RaAl2O4 in P21/c, (30-2) surface, from the bulk band edges by ML-HSE06 -> ionisation energy 7.0 eV
Cs2SnGe3O9 in P-1, (12-1) surface, from the bulk band edges by ML-HSE06 -> ionisation energy 7.9 eV
KCsTeO3 (0001) in P-3m1, from the bulk band edges by ML-HSE06 -> ionisation energy 4.8 eV
Ba2CuP2O8 (110) in C2/m, from the bulk band edges by ML-r2SCAN -> ionisation energy 5.3 eV
Ta2SnCoO8 (112) in Immm, from the bulk band edges by ML-HSE06 -> ionisation energy 7.8 eV
Mg6SbAsN2 (111) in Fddd, from the bulk band edges by ML-r2SCAN -> ionisation energy 4.3 eV
Sn3PbSe4 (110) in P21/m, from the bulk band edges by ML-HSE06 -> ionisation energy 4.8 eV
perovskite gadolinium scandate (001), from the bulk band edges by ML-HSE06 -> ionisation energy 6.6 eV
Zn2C3 (110) in Pnnm, from the bulk band edges by ML-HSE06 -> ionisation energy 4.8 eV
SrZn2B2O6 (01-12) in P-3m1, from the bulk band edges by ML-HSE06 -> ionisation energy 7.0 eV
BaSrMgSi2O7 in P21, (101) surface, from the bulk band edges by ML-r2SCAN -> ionisation energy 5.8 eV
Cs2Be(IrO4)2·2H2O (100) in P21/c, from the bulk band edges by ML-HSE06 -> ionisation energy 5.3 eV